Surrogate-model predictions

Crystal  Theory  Remark  Work of separation [J/m²]
cubic Si (100) with a rock-salt TbAs (100) overlayer  surrogate r2SCAN+rVV10  this method failed a lab check: work of separation  1.37
rock-salt LiH (100) with a tetragonal TiAl (101) overlayer  surrogate r2SCAN+rVV10  this method failed a lab check: work of separation  1.03
Fm-3m LiF(100) on Pnma GeS(100)  surrogate r2SCAN+rVV10  -  0.32
hexagonal Be (0001) with a cubic NiMnSb (100) overlayer  surrogate r2SCAN+rVV10  -  3.03
Cmcm YGe(010) on I4/mmm OsAl2(001)  surrogate r2SCAN+rVV10  this method failed a lab check: work of separation  2.24
cubic BaF<sub>2</sub> (111) with a hexagonal Ti<sub>5</sub>Si<sub>3</sub> (0001) overlayer  surrogate r2SCAN+rVV10  this method failed a lab check: work of separation  1.42
monoclinic Pt<sub>6</sub>Si<sub>5</sub> (001) with an orthorhombic Mo<sub>2</sub>C (101) overlayer  surrogate r2SCAN+rVV10  -  3.97
cubic Cs<sub>2</sub>GeF<sub>6</sub> (111) with a 1T'-MoTe<sub>2</sub> (001) overlayer  surrogate r2SCAN+rVV10  this method failed a lab check: work of separation  0.18
B2 YAg (100) with an α-MoB (001) overlayer  surrogate r2SCAN+rVV10  -  3.59
Fm-3m ScN(100) on Fm-3m LiF(100)  surrogate r2SCAN+rVV10  -  0.46
Pm-3n Nb3Te(110) on Fm-3m Pd(111)  surrogate r2SCAN+rVV10  -  5.24
hexagonal Pd<sub>2</sub>Si (0001) with a cubic ZrRh<sub>3</sub> (111) overlayer  surrogate r2SCAN+rVV10  -  3.77
rutile IrO<sub>2</sub> (110) with a bcc Ta (100) overlayer  surrogate r2SCAN+rVV10  -  5.5
orthorhombic NiSi (001) with an orthorhombic HfSi (210) overlayer  surrogate r2SCAN+rVV10  -  3.27
tetragonal CuInS<sub>2</sub> (103) with a bcc W (110) overlayer  surrogate r2SCAN+rVV10  this method failed a lab check: work of separation  2.6
tetragonal Bi<sub>2</sub>O<sub>2</sub>Se (112) with a tetragonal Ta<sub>4</sub>N<sub>5</sub> (100) overlayer  surrogate r2SCAN+rVV10  this method failed a lab check: work of separation  2.05
cubic LaTe (100) with an orthorhombic RuB<sub>2</sub> (001) overlayer  surrogate r2SCAN+rVV10  -  2.87
hexagonal GaS (0001) with a tetragonal Ba<sub>2</sub>PbO<sub>4</sub> (112) overlayer  surrogate r2SCAN+rVV10  -  0.29
zinc-blende AlSb (110) with a half-Heusler LiAlGe (110) overlayer  surrogate r2SCAN+rVV10  -  1.64
1T-PtTe<sub>2</sub> (0001) with a FeB-type ZrGe (001) overlayer  surrogate r2SCAN+rVV10  -  1.29
rhombohedral RbLuS<sub>2</sub> (0001) with an AlB2-type YSi<sub>2</sub> (10-11) overlayer  surrogate r2SCAN+rVV10  this method failed a lab check: work of separation  0.27
cubic ScB<sub>12</sub> (110) with a rutile RuO<sub>2</sub> (100) overlayer  surrogate r2SCAN+rVV10  -  4.62
Sr (001) on top of CaWO<sub>4</sub> (001)  surrogate r2SCAN+rVV10  this method failed a lab check: a work of adhesion's change between two substrates  0.96
Sc (0001) on top of MoB (110)  surrogate r2SCAN+rVV10  this method has passed no lab check, and failed one on pairs that react  4.04